Every entry in this file is a machine-learned estimate of what the listed functional would return, not a calculated or measured result. Some random noise has been added.

When Pt3Sn(111) deposited over 0.83 ML of Cl on Y2Si2O7(110) (thortveitite structure) (remark: this method failed a lab check: a work of adhesion's change between two substrates) is treated with ML-predicted r2SCAN+rVV10, the relaxed work of adhesion is 0.62 J/m².
Within ML-predicted HSE06, the pairing energy (isolated neutral defects minus neutral pair, positive if bound) for bulk hexagonal BN with one N atom in an interstitial position sitting right next to C occupying one N site comes to 1.6 eV.
In this work, the interface segregation energy (lowest-energy interface site minus semiconductor bulk site) for a substitutional As atom where Gd3Si5 (AlB2 type with ordered vacancies) meets Si(110) (remark: an idealized interface) at the ML-predicted r2SCAN level is -1.41 eV.
With the ML-predicted r2SCAN functional, the minimum segregation energy (interface minus semiconductor interior, at the most favourable site) for an extra Cl atom between lattice sites at the plane of contact between WSi2 (MoSi2 type) and SiGe(001) (remark: an idealized interface) works out to -3.60 eV.
ML-predicted r2SCAN+rVV10 | an interface holding 13.6 atoms of C per square nanometre between Re(0001) and TiC(110) (rock salt structure) (remark: this method has passed no lab check, and failed one on pairs that react) | work of separation | 4.45 J/m²
Going by ML-predicted r2SCAN, the impurity-modified work of separation for Al-ended Ti3AlC2(0001) (312 MAX structure) coated with La(111), with a sheet density of 6.6e14 F atoms per cm² at the boundary (remark: not checked against measurements) should be about 1.3 J/m².
